Surrogate-model predictions

monoclinic hafnium(IV) oxide (P2₁/c), Ti_Hf–Te_O; ML-estimated hybrid DFT (HSE06) (remark: shallow levels aren't counted); charge-state transition level (+4/+2) referenced to the VBM 1.47 eV